According to ML-r2SCAN meta-GGA, BaAu2Zn2 in I4/mmm has a cohesive energy with spin-orbit coupling of 2.97 eV/atom.
At the ML-r2SCAN meta-GGA level, Ca3AlSiSn4Pt6 in R-3m shows a cohesive energy with spin-orbit coupling of 4.65 eV/atom.
According to ML-r²SCAN+rVV10, AgAl3As2Se2 in P-4m2 has a cohesive energy with spin-orbit coupling of 3.88 eV/atom.
According to ML-r2SCAN meta-GGA, Zr2Mg2Ir4Ge in Amm2 has a cohesive energy with spin-orbit coupling of 5.60 eV/atom.